These calculated values have been blurred a little, so none is exact

When the Mg_Al-Mg_Al complex in wurtzite AlN (space group P63mc) is calculated with approximate HSE06, the depth of the +1/0 level below the CBM is 4.68 eV. When a Mg atom occupying a C site paired with a C_i interstitial in C (space group Fd-3m) is calculated with approximate HSE06, the E_C − ε(-1/-2) is 0.81 eV. We ran approximate HSE06 on Sn on In's site next to a vacancy of In in bixbyite In2O3 (remark: the host may rearrange around Sn_In–v_In(+2); the host may rearrange around Sn_In–v_In(+1)) and found that its ε(+2/+1) measured down from the conduction band edge is 1.87 eV. When an Y atom occupying a Ca site paired with a V_Ca vacancy in CaF2 (space group Fm-3m) is calculated with approximate HSE06 (remark: the host may rearrange around Y_Ca–v_Ca(+1)), the +1/0 level below the conduction band minimum is 8.1 eV. We ran approximate HSE06 on a vacancy on the scandium site in cubic Sc2O3 and found that its ε(0/-3) measured down from the conduction band edge is 3.88 eV. We ran approximate HSE06 on F on O's site next to Nb on Hf's site in monoclinic HfO2 and found that its +1/0 level below the conduction band minimum is 1.04 eV. We ran approximate HSE06 on the N_O-Ti_Hf pair in hafnon, HfSiO4 and found that its depth of the +1/0 level below the CBM is 5.32 eV. We ran approximate HSE06 on gallium on the arsenic site paired with a Si_As substitution in zinc-blende GaAs (space group F-43m) and found that its E_C − ε(-2/-3) is 0.29 eV.